Surrogate-model predictions

Calculations on the lutetium-hydrogen pair (Lu_{C}–H_{i}) in 4H-SiC with ML-HSE06 hybrid DFT yield an E_bind for Lu_{C} (q = +2) + H_{i} (q = +1) ⇌ (Lu_{C}–H_{i}) (q = +3) (isolated defects minus complex) of 0.53 eV.